Surrogate-model predictions

Mn2Au(110) on top of pentamolybdenum trisilicide (101) was studied in surrogate r2SCAN+rVV10, where its W_sep equals 3.2 J/m2.